Surrogate-model predictions

Within ML-estimated HSE06, the nearest-neighbour configuration of F at an interstitial site and Cu occupying one Ga site in wurtzite GaN (remark: shallow levels aren't counted) is found to have an energy of the 0/-1 transition above the valence band top of 1.08 eV.
Within estimated HSE06, a complex of selenium replacing a nitrogen atom and a vacancy on the nitrogen site in wurtzite AlN (remark: shallow levels aren't counted) is found to have a ε(-1/-2) referenced to the valence band edge of 5.36 eV.